Estimates, from a fitted model

compound | ML-estimated volume per atom [Å³/atom]
KNa2ScO3, 15.18
Sm6SFe2C4O16, 13.31
K3Cu4Te4, 27.3
CaGePd, 20.0
CsSrMg3Br3Cl6, 27.7
NaH8C5SClO3, 10.98
KSe2NO4F2 (P21/c, #14), 15.98
Sn2Si3Cu3P6, 18.31